Estimated by a model fitted to DFT

## cubic C (111) covered by cubic Fe (100)
ML-r²SCAN+rVV10 results
remark: this method failed a lab check: work of separation
work of separation: 4.4 J/m²

## Fm-3m Co(111) on F-43m AgI(110)
ML-r²SCAN+rVV10 results
remark: this method failed a lab check: work of separation
work of separation: 1.18 J/m²

## cubic Nb3Te (110) covered by tetragonal TiAl3 (112)
ML-r²SCAN+rVV10 results
work of separation: 4.2 J/m²

## LiF (110) covered by Pt (001)
ML-r²SCAN+rVV10 results
remark: this method failed a lab check: a work of adhesion's change between two substrates
work of separation: 0.6 J/m²

## orthorhombic YGe (111) covered by orthorhombic Ti2Se (100)
ML-r²SCAN+rVV10 results
work of separation: 2.27 J/m²

## cubic CdTe (110) covered by hexagonal Ti2AlC (0001)
ML-r²SCAN+rVV10 results
remark: this method failed a lab check: work of separation
work of separation: 2.26 J/m²

## Pnna BiNbO4(100) on P3121 GeO2(10-10)
ML-r²SCAN+rVV10 results
work of separation: 2.06 J/m²

## tetragonal TaAs (103) covered by tetragonal TaP (103)
ML-r²SCAN+rVV10 results
work of separation: 2.49 J/m²

## monoclinic LuNbO4 (110) covered by cubic KBr (110)
ML-r²SCAN+rVV10 results
work of separation: 0.79 J/m²

## orthorhombic Ru4Si3 (001) covered by hexagonal Co (10-10)
ML-r²SCAN+rVV10 results
work of separation: 4.83 J/m²

## cubic Ca3PN (100) covered by orthorhombic MgTi2O5 (001)
ML-r²SCAN+rVV10 results
work of separation: 1.94 J/m²

## orthorhombic FeAl3Si2 (110) covered by tetragonal In (101)
ML-r²SCAN+rVV10 results
work of separation: 1.47 J/m²

## cubic NaI (100) covered by tetragonal K2UO4 (001)
ML-r²SCAN+rVV10 results
work of separation: 0.36 J/m²

## orthorhombic NiSb2 (110) covered by cubic Fe (110)
ML-r²SCAN+rVV10 results
work of separation: 3.25 J/m²

## P63/mmc Lu(0001) on I4/mcm Hf2Ge(211)
ML-r²SCAN+rVV10 results
work of separation: 2.97 J/m²

## monoclinic In2Ge2O7 (010) covered by tetragonal Mn2Au (103)
ML-r²SCAN+rVV10 results
remark: this method failed a lab check: work of separation
work of separation: 1.87 J/m²